Na6Zr2CuF16 (P21/c) was studied in ML-r2SCAN meta-GGA, where its ΔE to next VB (same spin) equals 0.01 eV.